1. Sc3RuC4 on O-terminated diamond(111): ML-r²SCAN interface energy -5.79 J/m²
2. Pb deposited on AlGaSb2 (001): ML-r²SCAN interface energy 0.45 J/m²
3. CoSi on InAs(001): ML-r²SCAN interface energy 1.74 J/m²
4. Ta5Si3 deposited on InAlAs2 (001): ML-r²SCAN interface energy 1.28 J/m²
5. SrGe deposited on AlGaN2 (0001): ML-r²SCAN interface energy 1.27 J/m²
6. OsO2 deposited on GaN (000-1): ML-r²SCAN interface energy -1.13 J/m²
7. Sc5Sn3 deposited on In2AsP (001): ML-r²SCAN interface energy -0.93 J/m²
8. Yb3Ge5 deposited on ZnO (000-1): ML-r²SCAN interface energy -2.47 J/m²
9. Zr3In deposited on CdS (000-1): ML-r²SCAN interface energy -1.29 J/m²
10. SrSi deposited on Cd2SeTe (001): ML-r²SCAN interface energy -1.48 J/m²
11. Mo3Si on 4H-SiC(000-1): ML-r²SCAN interface energy 2.21 J/m²
12. Nb3Te4 deposited on InAlP2 (001): ML-r²SCAN interface energy 0.65 J/m²